Estimated by a model fitted to DFT

[ML-estimated r²SCAN+rVV10] hexagonal Ta5N6(0001)/rhombohedral LaAlO3(10-11) junction (remark: this method failed a lab check: work of separation): work of separation = 2.79 J/m^2
[ML-estimated r²SCAN+rVV10] orthorhombic PbCl2(100)/orthorhombic GaO2H(100) junction: work of separation = 0.43 J/m^2
[ML-estimated r²SCAN+rVV10] Pm-3n Mo3Ge(100) on P63/m Nb3Se4(10-10): work of separation = 2.34 J/m^2
[ML-estimated r²SCAN+rVV10] MAX-phase Zr2InN(0001)/cubic ZrN(100) junction: work of separation = 2.39 J/m^2
[ML-estimated r²SCAN+rVV10] Ca(111)/BaF2(111) (remark: this method failed a lab check: a work of adhesion's change between two substrates): work of separation = 0.5 J/m^2
[ML-estimated r²SCAN+rVV10] hexagonal SrAg5(11-21)/bcc K(110) junction: work of separation = 0.75 J/m^2
[ML-estimated r²SCAN+rVV10] rhombohedral Sb(0001)/hexagonal Ru(10-10) junction: work of separation = 2.39 J/m^2
[ML-estimated r²SCAN+rVV10] hexagonal WN(10-10)/α-Mg3Sb2(10-11) junction (remark: this method failed a lab check: work of separation): work of separation = 0.72 J/m^2